Task: estimate the ML-r²SCAN result for an isolated Ir solute atom in Rh (metallic rhodium).
Answer: heat of solution from its element -0.02 eV

Q: What does ML-r2SCAN+rVV10 give for hexagonal Y6BiAs4 (P63/m, hexagonal)?
A: The plasma frequency is 1.90 eV.

Q: What does ML-HSE06 + spin-orbit coupling give for Hg0.1875Zn0.8125Se/GaAs on GaAs(001) (remark: this method failed a lab check)?
A: The hole barrier from the first layer into the second is -0.60 eV.

Task: estimate the ML-r²SCAN result for LaPt2Se4 (I41/a).
Answer: bulk modulus 83 GPa

Task: estimate the ML-r2SCAN with HSE06 band edges result for a Sn_{Bi} center in mullite-type Bi2Al4O9 (remark: further charges may be stable).
Answer: transition level above valence band (+1/0) 1.50 eV

Q: What does ML-r²SCAN give for a Ru3Ba gate on a-ZrO2 (remark: a learned potential made the glass; this method failed a lab check)?
A: The effective work function is 3.57 eV.

Q: What does an ML model of the study of adsorption in HSE06+D4 (starting from r2SCAN's structures) give for the (010) face of orthorhombic AlSbO3 (Cmc21, orthorhombic)?
A: The adsorption energy of OH by HSE06+D4 is 1.77 eV.

Q: What does ML-r2SCAN+rVV10 give for the rhodium (111)/TiSi-terminated pentatitanium trisilicide (0001) interface (remark: this method failed a lab check)?
A: The work of separation is 5.13 J/m².

Q: What does ML-HSE give for a Ca_{Tm} center in orthorhombic CaTm2S4 (Pnma, orthorhombic) (remark: further charges may be stable; 4f levels left out)?
A: The transition level above valence band (+1/0) is 0.05 eV.

Task: estimate the ML-r²SCAN result for Bi on GaP(110).
Answer: interface energy 0.75 J/m²

Q: What does ML-r2SCAN+rVV10 with HSE06 band edges give for the scandium trialuminide (111)/lithium niobate (11−20) interface?
A: The electron barrier is 0.63 eV.

Task: estimate the ML-r²SCAN result for monoclinic Ca6CoPd3C2N3 (P2/m, monoclinic).
Answer: shear modulus 37.4 GPa

Task: estimate the ML-r²SCAN result for Ti5Sn3/cadmium sulfide (10-10).
Answer: interface energy -0.48 J/m²

Q: What does ML-r2SCAN+rVV10 with HSE06 band edges give for a Zr_{K} center in cubic K3As (tripotassium arsenide) (Fm-3m, cubic) (remark: further charges may be stable)?
A: The transition level above valence band (+1/0) is 1.22 eV.

Q: What does ML-r²SCAN give for orthorhombic Zn2InVN4 (Pmn21, orthorhombic)?
A: The hole mass is 1.22 m_e.

Q: What does ML-r2SCAN+rVV10 give for Al0.57Y0.4Hf0.03O1.52 glass (remark: a learned potential made the glass)?
A: The Young's modulus is 126 GPa.

Q: What does ML-r²SCAN give for hexagonal NbNi6Ge (P-6m2, hexagonal)?
A: The shear modulus is 84 GPa.

Q: What does an ML model of a dielectric-dependent hybrid + spin-orbit coupling give for Sr0.5Pb0.5TiO3/PbZrO3 on NaTaO3(001) (remark: this method failed a lab check)?
A: The electron barrier from the first layer into the second is 0.43 eV.

Task: estimate the ML-r2SCAN+rVV10 result for amorphous La70Al16Y7Hf7 oxynitride with 32% N (remark: a learned potential made the glass).
Answer: Young's modulus 83 GPa

Q: What does ML-r²SCAN give for Sc2Pd6Y (C2/m)?
A: The estimated band gap is 0.00 eV.

Task: estimate the ML-r²SCAN result for Y0.34Ba0.28Si0.28Hf0.1O1.55 glass (remark: a learned potential made the glass).
Answer: static dielectric constant 13.3

Task: estimate the ML-r2SCAN+rVV10 result for the (01-13) face of trigonal TaInTe (P-3m1, trigonal).
Answer: surface energy 0.47 J/m²

Q: What does ML-r²SCAN give for cubic Mg4Ru7Si6 (Im-3m, cubic)?
A: The bulk modulus is 168 GPa.

Task: estimate the ML-r2SCAN+rVV10 result for Nb0.34Mg0.24Bi0.23N0.19 glass (2.431 g/cc) (remark: a learned potential made the glass).
Answer: Young's modulus 87 GPa

Q: What does ML-GGA-PBEsol give for tetragonal HfSi3 (I4/mmm, tetragonal)?
A: The shear modulus is 90 GPa.

Q: What does ML-HSE give for NpMo6Se8 (R-3)?
A: The estimated band gap is 0.05 eV.

Q: What does ML-r2SCAN+rVV10 give for BL CuF(OH) (remark: this method failed a lab check)?
A: The work of separation is 0.862 J/m².

Q: What does ML-r2SCAN+rVV10 give for amorphous Al17Ge13Se70 (remark: a learned potential made the glass)?
A: The density is 4.02 g/cm³.

Q: What does ML-r2SCAN+U give for trigonal Mg3TiO4 (P-3m1, trigonal) (remark: without LO-TO splitting)?
A: The highest zone-center phonon frequency is 633 cm⁻¹.

Task: estimate the ML-r2SCAN+rVV10 result for the rhodium (001)/Al-terminated titanium aluminum carbide 312 (0001) interface (remark: this method failed a lab check).
Answer: work of separation 5.33 J/m²

Q: What does ML-r2SCAN+rVV10 give for Cs3Rb3Na2Ca2Te10 (P21)?
A: The shear modulus is 9.0 GPa.

Q: What does ML-r2SCAN and r2SCAN+rVV10 give for cubic Na3PS4 (sodium tetrathiophosphate) (P-43m, cubic)?
A: The electronic permittivity is 3.46.